# Values estimated by a neural network for real and hypothetical materials (not first-principles results)

According to ML-r2SCAN+rVV10, the interface between Mg (0001) and MgTiO3 (0001) (remark: this method failed a lab check) has a reversible work per unit area to separate the interface into two free surfaces of 1.1 J/m2.
At the ML-HSEsol level, monoclinic Cs23GeTh12Se36 [Cm] shows an estimated band gap of 1.6 eV.